Compound, Symmetry, Method, Result
ordered Cs₁.₅Rb₀.₅TlBr₃, "C2/m, #12", ML-r²SCAN+rVV10, hole effective mass 5.6 m₀
Rb₃Sr₂CdCl₉, "P3̄m1, #164", ML-r²SCAN+rVV10, hole effective mass 2.95 m₀
CuV₂F₁₂, "P1, #1", ML-r²SCAN+U+rVV10, hole effective mass 27.1 m₀
Ta₄Ti₂Cu₅Pb₂O₂₀, "P2/c, #13", ML-r²SCAN+U, hole effective mass 7.4 m₀
NaSr5GeSe5, Pm, ML-r²SCAN+rVV10, hole effective mass 1.39 m₀
Tl₆CdPb₄Au₃I₃F₃₄, "Immm, #71", ML-r²SCAN, hole effective mass 5.0 m₀
Rb₂UNp₂Se₆, "C2/m, #12", ML-r²SCAN+rVV10, hole effective mass 4.0 m₀
indium(III) fluoride, "Cmcm, #63", ML-r²SCAN, hole effective mass 4.9 m₀
CsDy₂Cl₇, "Pnma, #62", ML-r²SCAN+U+rVV10, hole effective mass 4.8 m₀
Cs5AtBr4, Immm, ML-r²SCAN+rVV10, hole effective mass 2.15 m₀
B₃CN₄, "R3̄c, #167", "ML-HSE06 with spin-orbit coupling where it matters, averaged at 300 K, over all directions", ⟨mh*⟩ (HSE06) 1.15 m₀
BiScO4, Pca21, ML-r²SCAN, hole effective mass 4.2 m₀
CsRbBeF₄, "P2₁/m, #11", ML-r²SCAN, hole effective mass 9.4 m₀
Na₂CuRhF₇, "Cc, #9", ML-r²SCAN+U, hole effective mass 12.7 m₀
Cd₁₂H₈N₂O₄S, "C2/c, #15", ML-r²SCAN+rVV10, hole effective mass 1.83 m₀
HgH10C6O2, P21/c, ML-r²SCAN+rVV10, hole effective mass 2.40 m₀